Estimated by a model fitted to DFT

Formula; Functional; Work of separation W_sep [J/m^2]
HfRu(111)/RuO2(101); ML-r²SCAN+rVV10; 4.71